# ML estimates for possibly hypothetical materials

ML-r2SCAN+rVV10 with HSE06 band edges gives a P-3m1 SrMg2Sb2(10-11)/Fm-3m SrO(100) heterostructure, fit 2 a valence band offset Ev(SrMg2Sb2) − Ev(SrO) of 2.64 eV.
ML-r2SCAN with HSE06 band edges gives interstitial H in TiSn3O8 (space group Immm) (in the growth that favours it most) (remark: further charges may be stable) a formation energy with the Fermi level at midgap of -0.15 eV.
ML-r2SCAN with HSE06 band edges gives Mg replacing Al in CaAl2O4 (monocalcium aluminate) (space group P21/m, #11) (Δμ at the growth limit of lowest defect ΔHf) (remark: further charges may be stable) a formation energy with the Fermi level at midgap of -0.51 eV.
ML-r2SCAN with hybrid band edges predicts that an InAs channel with an a-Y0.8Ta0.2O1.7 dielectric (remark: a learned potential made the glass; this method failed a lab check) has a conduction band offset (barrier for electrons) of 3.26 eV.
ML-r2SCAN with HSE06 band edges gives C replacing Se in Cu2TiSe3 (space group C2/m, #12) (remark: further charges may be stable) an acceptor ionization energy (0/-) of 0.08 eV.
ML-r2SCAN+rVV10 predicts that amorphous Ti–Mg–O (20 at.% Ti, 20 at.% Mg and 60 at.% O) (remark: a learned potential made the glass) has a mass density ρm of 3.57 g/cm3.
ML-r²SCAN gives CaRh8P2 (space group C2/m) a K0 of 197 GPa.
ML-r2SCAN+rVV10 with HSE06 band edges gives a R-3m RbHoS2(0001)/I41/a CaMoO4(112) heterostructure (remark: 4f levels left out) a valence band offset Ev(RbHoS2) − Ev(CaMoO4) of 4.33 eV.
ML-r²SCAN gives Sc2Ta6Te4PN3 (space group P63/mmc, #194) an estimated VBM–CBM gap of 0.00 eV.
an ML model of a learned potential gives a-Sb19Te47Si34 a ρ_mass of 4.63 g/cm3.
ML-DD-RSH-CAM predicts that F on O's site in CaO (space group Fm-3m) (remark: further charges may be stable) has a (+/0) level relative to the valence band maximum of 6.63 eV.
ML-r2SCAN+U predicts that the Ca–Co antisite pair in SrCaCoF7 (space group Pnma, #62) (charge: 0) has a formation energy of a pair of neighbouring anti-site defects of 1.54 eV.
ML-r2SCAN+rVV10 predicts that P63/mmc Al5C3N(0001) deposited on Cmm2 V2MoO8(010) (remark: this method failed a lab check) has an ideal work of separation of 1.54 J/m2.
ML-HSE gives BaCu4P2 (space group R-3m) an estimated VBM–CBM gap of 0.00 eV.
ML-r2SCAN+rVV10 gives amorphous Zn–Si–In–O (25.8 at.% Zn, 11.2 at.% Si, 6 at.% In and 57.1 at.% O) (remark: a learned potential made the glass) a Young modulus of 88 GPa.
ML-r2SCAN+rVV10 with HSE06 band edges predicts that a R-3m Ge4As2Te7(0001)/Pnma MoO3(100) heterostructure has a valence band offset Ev(Ge4As2Te7) − Ev(MoO3) of 3.10 eV.
ML-r²SCAN predicts that Y2Au on ZnO(000-1) has an interfacial energy σ of -5.96 J/m2.
ML-r2SCAN+rVV10 gives single-layer Sb2Te3 contacted by VN(100) a rigid work of separation of 0.54 J/m2.
ML-r²SCAN gives Na2Mo2O7 (sodium dimolybdate) (space group C2/m, #12) a K0 of 36.6 GPa.
ML-r2SCAN with HSE06 band edges predicts that a vacant Ag site in Zn6In3Ag3Se12S (space group P63/mmc, #194) (remark: further charges may be stable) has an acceptor ionization energy (0/-) of 0.09 eV.
ML-r²SCAN predicts that BeLuAlGeN4 (space group P-1, #2) has a K0 of 183 GPa.
ML-r²SCAN predicts that RhSn2 deposited on CdZnTe2(001) has an interfacial energy σ of 0.77 J/m2.
ML-r2SCAN+rVV10 gives P-1 Mg2V2O7(001) deposited on I-42m Cu2ZnCS4(110) (remark: this method failed a lab check) an ideal work of separation of 0.41 J/m2.
ML-r2SCAN+U predicts that Cu3NiO6 (space group R3, #146) has a formation enthalpy of -0.67 eV per atom.
ML-r2SCAN with HSE06 band edges predicts that O replacing F in BaF2 (barium fluoride) (space group Fm-3m, #225) (remark: further charges may be stable) has an acceptor ionization energy (0/-) of 4.54 eV.
ML-r2SCAN+rVV10 predicts that Cmcm InVO4(001) on R-3m NaTlO2(10-14) (remark: this method failed a lab check) has an ideal work of separation of 1.16 J/m2.
ML-r²SCAN gives Ac2Zr2O7 (space group Fd-3m) an average electron effective mass of 0.72 m_0.
ML-r2SCAN+rVV10 predicts that single-layer PtTe2 contacted by Os(0001) has a rigid work of separation of 1.83 J/m2.
ML-DD-RSH-CAM with spin-orbit coupling gives Mg2OS (space group R3m) an estimated VBM–CBM gap of 5.00 eV.
ML-r²SCAN predicts that CaCuNi4(150) (space group Cmcm, #63) has a work function of 3.69 eV.
ML-r2SCAN with HSE06 band edges predicts that F replacing O in Ba3ZrZn3O8 (space group R3m, #160) (remark: further charges may be stable) has a (+/0) level relative to the valence band maximum of 4.04 eV.
ML-DD-RSH-CAM gives an As-on-Sc antisite in Sr3Sc2As4 (space group C2/c, #15) (remark: further charges may be stable) a (+/0) level relative to the valence band maximum of 0.69 eV.